These calculated values have been blurred a little, so none is exact

[approximate HSE06] silicon, single H interstitial and Pt at a site normally held by Si on neighbouring sites: binding energy for E_F pinned at the conduction band's bottom = 1.43 eV
[approximate HSE06] MgO (Fm-3m), first-neighbour pair formed by Al on the Mg sublattice and interstitial H: fixed-charge binding energy (q = +2) = -0.66 eV
[approximate HSE06] HfZrO4 (Pc), substitutional Ta on the Hf sublattice next to interstitial O, an ordered alloy: binding energy for E_F pinned at mid-gap = 0.45 eV
[approximate HSE06] wurtzite GaN (P63mc), Zn_Ga-Li_i complex: binding energy (attraction positive) for Zn_Ga(-1) + Li_i(+1) → Zn_Ga–Li_i(0) = 0.83 eV
[approximate HSE06] Si2N2O (Cmc21), C on N's site next to a vacancy of O: stabilization energy of the pair in C_N(-1) + v_O(0) → C_N–v_O(-1) = -0.29 eV
[approximate HSE06] diamond-cubic Ge (Fd-3m), N occupying one Ge site in the first coordination shell of B on the Ge sublattice: binding energy of the -4 complex = -0.58 eV
[approximate HSE06] bulk 2H-WSe2, substitutional Nb on the W site and a single W vacancy on neighbouring sites: binding energy (positive if they attract) (Nb_W(-1) + v_W(-2) → Nb_W–v_W(-3)) = -0.48 eV
[approximate HSE06] monoclinic HfO2, Ta_Hf-N_i pair (remark: Ta_Hf–N_i can rearrange into a lower defect; N_i can rearrange into a lower defect): pair binding energy (Ta_Hf(+1) + N_i(+3) → Ta_Hf–N_i(+4)) = -0.14 eV
[approximate HSE06] hexagonal La2O3, Al on La's site next to a vacancy of O: fixed-charge binding energy (q = -1) = 0.31 eV
[approximate HSE06] wurtzite AlN, B on Al's site next to a vacancy of N (remark: B_Al–v_N can rearrange into a lower defect): association energy for B_Al(0) + v_N(+1) → B_Al–v_N(+1) = 1 eV
[approximate HSE06] 4H-SiC (P63mc), B on C's site next to Sc on Si's site (remark: B_C–Sc_Si can rearrange into a lower defect): complex binding energy for total charge -1 = 0.14 eV
[approximate HSE06] bulk hexagonal BN, N_B substitutional defect with Be at a site normally held by B as its nearest neighbour: pair binding energy (Be_B(-1) + N_B(0) → Be_B–N_B(-1)) = 0.11 eV
[approximate HSE06] α-Al2O3, first-neighbour pair formed by the La_Al substitutional defect and substitutional Zr on the Al site (remark: some electrons of La_Al–Zr_Al(-2) may be the host's own): binding energy (Fermi level at the conduction band's bottom) = 0.9 eV
[approximate HSE06] alpha-quartz SiO2 (P3221), B_Si-Cu_i pair: binding energy (positive if they attract) (B_Si(0) + Cu_i(+1) → B_Si–Cu_i(+1)) = 2.48 eV
[approximate HSE06] zinc-blende SiGe (F-43m), substitutional B on the Si sublattice next to a F_i interstitial, an ordered alloy (remark: B_Si–F_i(0) can rearrange into a lower defect; B_Si–F_i can rearrange into a lower defect; B_Si(-1) can rearrange into a lower defect; F_i(+1) can rearrange into a lower defect; F_i can rearrange into a lower defect): binding energy evaluated at the valence band's top = 0.11 eV
[approximate HSE06] cubic Y2O3 (Ia-3), vacancy of O next to a vacancy of Y: binding energy (positive if they attract) (v_O(0) + v_Y(-3) → v_O–v_Y(-3)) = -0.03 eV
[approximate HSE06] 2H-WS2 (P63/mmc), complex of a N atom occupying a S site and Nb in place of one W atom: energy gain upon N_S(-1) + Nb_W(-1) → N_S–Nb_W(-2) = -0.31 eV
[approximate HSE06] zincite (ZnO), Mg on Zn's site next to N on O's site (remark: the host may rearrange around Mg_Zn–N_O(+3); the host may rearrange around N_O(+3)): energy released by the reaction Mg_Zn(0) + N_O(+3) → Mg_Zn–N_O(+3) = 0.22 eV
[approximate HSE06] anatase TiO2 (I41/amd), nearest-neighbour pair of Y substituting for Ti and the Mg-on-Ti substitution: energy lowering upon pairing, Mg_Ti(0) + Y_Ti(-1) → Mg_Ti–Y_Ti(-1) = 0.67 eV
[approximate HSE06] CaF2 (Fm-3m), La substituting for Ca paired with O at a F site: binding energy of the pair in charge state 0 = 1.6 eV
[approximate HSE06] diamond, O replacing a C atom beside Al in place of one C atom: fixed-charge binding energy for Al_C(-1) + O_C(-1) → Al_C–O_C(-2) = 2.98 eV
[approximate HSE06] wurtzite BeO, B substituting for Be and one F atom in place of a host O atom on neighbouring sites (remark: B_Be–F_O can rearrange into a lower defect): neutral binding energy = 3.91 eV
[approximate HSE06] alpha-SnO, Y_Sn-V_O pair (remark: Y_Sn–v_O(+1) has rearranged away from the named sites): complex binding energy for total charge +1 = 0.36 eV
[approximate HSE06] rutile GeO2 (P42/mnm), F_O substitution next to a vacancy on the Ge site (remark: F_O–v_Ge can rearrange into a lower defect; v_Ge can rearrange into a lower defect): fixed-charge binding energy for F_O(+1) + v_Ge(-3) → F_O–v_Ge(-2) = 2.81 eV